Surrogate-model predictions

With surrogate r2SCAN+rVV10, we obtain for AuSn (0001) with a cubic TaN (100) overlayer a separation work of 1.71 J m-2.
Calculations on a film of Au (111) on BaWO4 (101) with surrogate r2SCAN+rVV10 (remark: this method failed a lab check: a work of adhesion's change between two substrates) yield an ideal work of separation (W_sep) of 0.45 J m-2.
Calculations on I41/amd WB(001) on I41/amd Zr9S2(001) with surrogate r2SCAN+rVV10 yield a separation work of 4.07 J m-2.
With surrogate r2SCAN+rVV10, we obtain for SrO (100) with a Pt6Si5 (001) overlayer (remark: this method failed a lab check: work of separation) a separation work of 1.49 J m-2.
With surrogate r2SCAN+rVV10, we obtain for K2S (110) with a Nb5Te4 (100) overlayer (remark: this method failed a lab check: work of separation) a separation work of 0.24 J m-2.
With surrogate r2SCAN+rVV10, we obtain for P63/mmc Mg(0001) on P-3m1 Nd2O2S(0001) (remark: this method failed a lab check: work of separation) a separation work of 0.7 J m-2.
With surrogate r2SCAN+rVV10, we obtain for Zr5Al3C (10-10) with an YGa2 (10-11) overlayer a separation work of 2.42 J m-2.
With surrogate r2SCAN+rVV10, we obtain for ilmenite-type CaSnO3 (10-14) with a KBr (110) overlayer a separation work of 0.57 J m-2.
With surrogate r2SCAN+rVV10, we obtain for BiTaO4 (010) with a MgBr2 (0001) overlayer a separation work of 0.17 J m-2.
Calculations on P-31c Ti3O(0001) on R3m RbIO3(11-20) with surrogate r2SCAN+rVV10 (remark: this method failed a lab check: work of separation) yield a separation work of 7.06 J m-2.
Calculations on Ti2O (0001) with a Ta5Si3 (110) overlayer with surrogate r2SCAN+rVV10 yield a separation work of 4.96 J m-2.
Calculations on LaP (100) with a V2B3 (111) overlayer with surrogate r2SCAN+rVV10 (remark: this method failed a lab check: work of separation) yield a separation work of 1.66 J m-2.
With surrogate r2SCAN+rVV10, we obtain for Pm-3m Ti3InN(100) on C2/m Ni3Sn4(100) a separation work of 3.36 J m-2.
Calculations on Ga(010) on HfO2(111) (baddeleyite structure) with surrogate r2SCAN+rVV10 (remark: this method failed a lab check: a work of adhesion's change between two substrates) yield an ideal work of separation (W_sep) of 0.67 J m-2.
Calculations on LiZnP (110) with a ThRh3 (110) overlayer with surrogate r2SCAN+rVV10 (remark: this method failed a lab check: work of separation) yield a separation work of 3.17 J m-2.
Calculations on P63/mmc Co(10-10) on P4/nmm ThOTe(001) with surrogate r2SCAN+rVV10 (remark: this method failed a lab check: work of separation) yield a separation work of 1.28 J m-2.
Calculations on TmIn3 (110) with a MnIr (110) overlayer with surrogate r2SCAN+rVV10 yield a separation work of 3.07 J m-2.
Calculations on Fm-3m Pd(110) on P4/nmm LaCuOSe(101) with surrogate r2SCAN+rVV10 (remark: this method failed a lab check: work of separation) yield a separation work of 1.88 J m-2.
With surrogate r2SCAN+rVV10, we obtain for Pnma TiB(101) on I4/mmm WSi2(101) a separation work of 3.88 J m-2.
Calculations on GdVO4 (100) with a Ti2InN (10-10) overlayer with surrogate r2SCAN+rVV10 (remark: this method failed a lab check: work of separation) yield a separation work of 0.99 J m-2.
Calculations on Co2MnSn (110) with a Cs (100) overlayer with surrogate r2SCAN+rVV10 yield a separation work of 0.94 J m-2.
With surrogate r2SCAN+rVV10, we obtain for TlBr (110) with a CuInS2 (110) overlayer a separation work of 0.58 J m-2.
With surrogate r2SCAN+rVV10, we obtain for P-6m2 TaN(10-11) on Pm-3m NdZn(100) a separation work of 3.16 J m-2.
Calculations on HgIn (11-20) with a MgCu2 (111) overlayer with surrogate r2SCAN+rVV10 yield a separation work of 2.03 J m-2.
Calculations on SrTl (110) with a V3B2 (201) overlayer with surrogate r2SCAN+rVV10 yield a separation work of 2.3 J m-2.
Calculations on P-3m1 HfTe2(0001) on Fd-3m LaMg2(111) with surrogate r2SCAN+rVV10 yield a separation work of 1.19 J m-2.
Calculations on polar orthorhombic ZrO2 (110) with a Ca2Si (011) overlayer with surrogate r2SCAN+rVV10 yield a separation work of 1.85 J m-2.
Calculations on HfGeO4 (001) with a LaH2 (111) overlayer with surrogate r2SCAN+rVV10 (remark: this method failed a lab check: work of separation) yield a separation work of 1.81 J m-2.
With surrogate r2SCAN+rVV10, we obtain for a film of Cr (110) on Al2SiO5 (101) (remark: this method failed a lab check: a work of adhesion's change between two substrates) an ideal work of separation (W_sep) of 1.63 J m-2.
With surrogate r2SCAN+rVV10, we obtain for LiTl (110) with a Cu3Al (100) overlayer a separation work of 1.73 J m-2.
Calculations on P4/mbm Ta3B2(100) on Fm-3m ZrN(100) with surrogate r2SCAN+rVV10 yield a separation work of 3.89 J m-2.
Calculations on VH2 (111) with a TiAlN2 (001) [rock salt (100)] overlayer with surrogate r2SCAN+rVV10 yield a separation work of 2.12 J m-2.